Machine-learning estimates, not calculations

crystal	symmetry	case	method	result
ordered Hf0.5Zr0.5O2	Pc	tungsten-for-hafnium substitution neighboring an indium-for-hafnium substitution (WHf–InHf), compositionally ordered alloy	estimated HSE06	binding energy (positive if they attract) (In_Hf(-1) + W_Hf(-3) → In_Hf–W_Hf(-4)) -0.26 eV
aluminium nitride	-	titanium-for-aluminum substitution neighboring a strontium-for-aluminum substitution (TiAl–SrAl)	estimated HSE06	binding energy (positive if they attract) (between neutral defects) 3.21 eV
bixbyite In2O3	Ia-3	interstitial Cu next to interstitial Ni	ML-HSE06	binding energy (positive if they attract) (between neutral defects) 0.34 eV
diamond cubic Si	Fd-3m	Bi on Si's site next to interstitial Fe	estimated HSE06	binding energy (positive if they attract) (Fermi level at the conduction band's bottom) 0.09 eV
indium monophosphide	-	fluorine interstitial neighboring a boron-for-indium substitution (F_i–B_In)	surrogate HSE06	binding energy (positive if they attract) (B_In(0) + F_i(-1) → B_In–F_i(-1)) 0.1 eV
gallium monoarsenide	-	zirconium-for-gallium substitution neighboring an arsenic-on-gallium antisite defect (ZrGa–AsGa)	surrogate HSE06	binding energy (positive if they attract) (As_Ga(+2) + Zr_Ga(+1) → As_Ga–Zr_Ga(+3)) -0.53 eV
rhombohedral LaAlO3	R-3c	Ga on La's site next to Hf on La's site	estimated HSE06	binding energy (positive if they attract) (Ga_La(-2) + Hf_La(+1) → Ga_La–Hf_La(-1)) 0.52 eV
A-lanthanum(III) oxide	-	oxygen monovacancy neighboring a gallium-for-oxygen substitution (VO–GaO)	ML-HSE06	binding energy (positive if they attract) (Ga_O(-3) + v_O(0) → Ga_O–v_O(-3)) 0.83 eV
alpha-quartz silicon(IV) oxide	P3221	iron-for-silicon substitution neighboring a boron-for-silicon substitution (FeSi–BSi)	surrogate HSE06	binding energy (positive if they attract) (B_Si(-1) + Fe_Si(0) → B_Si–Fe_Si(-1)) 0.66 eV
indium gallium zinc oxide	P2/m	tungsten-for-indium substitution neighboring a beryllium-for-indium substitution (WIn–BeIn), compositionally ordered alloy	ML-predicted HSE06	binding energy (positive if they attract) (Be_In(-1) + W_In(+2) → Be_In–W_In(+1)) 0.94 eV
monoclinic ZrO2	P21/c	C on O's site next to Re on Zr's site	ML-estimated HSE06	binding energy (positive if they attract) (between neutral defects) 3.26 eV
2H-molybdenum(IV) sulfide	-	nitrogen-for-sulfur substitution neighboring an arsenic-for-sulfur substitution (NS–AsS)	surrogate HSE06	binding energy (positive if they attract) (between neutral defects) 0.52 eV
3C-carborundum	F-43m	titanium-for-carbon substitution neighboring a bismuth-for-carbon substitution (TiC–BiC)	estimated HSE06	binding energy (positive if they attract) (between neutral defects) 0.33 eV
gallium mononitride	-	nitrogen self-interstitial neighboring the beryllium interstitial (N_i–Be_i)	ML-HSE06	binding energy (positive if they attract) (Be_i(+2) + N_i(-1) → Be_i–N_i(+1)) 2.66 eV
beta-trisilicon tetranitride	P63/m	indium-for-silicon substitution neighboring an arsenic-for-silicon substitution (InSi–AsSi)	ML-predicted HSE06	binding energy (positive if they attract) (between neutral defects) 4.28 eV
tetragonal strontium titanium oxide	-	titanium self-interstitial neighboring an iodine-for-oxygen substitution (Ti_i–I_O)	surrogate HSE06	binding energy (positive if they attract) (between neutral defects) -0.09 eV